# Output of a DFT surrogate for known or invented materials

ML-DFT (r2SCAN) predicts that Al2O3 with an Ir3Y metal gate (remark: a learned potential made the glass) has an unrelaxed work of separation of 2.3 J/m^2.
ML-DFT (r2SCAN) gives Ir3V on amorphous Al2O3 (remark: a learned potential made the glass) an unrelaxed work of separation of 1.8 J/m^2.
ML-DFT (r2SCAN) gives HfSiO4 with a LaZn metal gate (remark: a learned potential made the glass) an unrelaxed work of separation of 2.3 J/m^2.
ML-DFT (r2SCAN) gives Ba3Cu on amorphous HfO2 (remark: a learned potential made the glass) an unrelaxed work of separation of 2.4 J/m^2.
ML-DFT (r2SCAN) gives HfO2 with a crystalline Si3WC4 metal gate (remark: a learned potential made the glass) an unrelaxed work of separation of 2.1 J/m^2.
ML-DFT (r2SCAN) predicts that HfSiO4 with a largely disordered NiTa metal gate (remark: a learned potential made the glass) has an unrelaxed work of separation of 2.5 J/m^2.
ML-DFT (r2SCAN) predicts that HfSiO4 with a Hf3Ba metal gate (remark: a learned potential made the glass) has an unrelaxed work of separation of 2.2 J/m^2.
ML-DFT (r2SCAN) predicts that ZrO2 with a La3Pb metal gate (remark: a learned potential made the glass) has an unrelaxed work of separation of 3.5 J/m^2.
ML-DFT (r2SCAN) predicts that HfO2 with a largely disordered CuNb metal gate (remark: a learned potential made the glass) has an unrelaxed work of separation of 2.9 J/m^2.
ML-DFT (r2SCAN) gives TiZr on amorphous HfO2 (remark: a learned potential made the glass) an unrelaxed work of separation of 4.0 J/m^2.
ML-DFT (r2SCAN) gives Al2O3 with a Sc3V metal gate (remark: a learned potential made the glass) an unrelaxed work of separation of 4.4 J/m^2.
ML-DFT (r2SCAN) predicts that Al2O3 with an Au3Ga metal gate, with 2 interfacial O atoms per nm² (remark: a learned potential made the glass) has an unrelaxed work of separation of 1.9 J/m^2.